Estimates, from a fitted model

Columns: ML-estimated band gap energy [eV]; ML-estimated melting temperature [K]; ML-estimated highest phonon frequency [cm⁻¹]
gallium indium phosphide Ga0.98In0.02P = 2.26 1600 376
Cd0.92Be0.08AlSbS = 1.51 1300 484
RbPrTe2.4Se1.6 = 1.16 1200 195
Ag2N4O11 = 3.36 420 1624
ClPbSbSe2 = 1.41 830 230
indium gallium copper sulfide In0.92Ga1.08CuS3.5 = 1.96 1300 373
strontium calcium magnesium nitride SrCa10MgN8 = 2.28 1600 561
Li2GeWO6 = 4.00 1300 908